Surrogate-model predictions

Calculations on the VB(111) (CrB structure)/Li(110) interface with surrogate r2SCAN+rVV10 (remark: this method has passed no lab check, and failed one on pairs that react) yield a work of separation W_sep of 2.18 J m⁻².
Calculations on the LiYF₄(112) (scheelite structure)/Sr(111) interface with surrogate r2SCAN+rVV10 (remark: this method failed a lab check: a work of adhesion's change between two substrates) yield a work of separation W_sep of 0.51 J m⁻².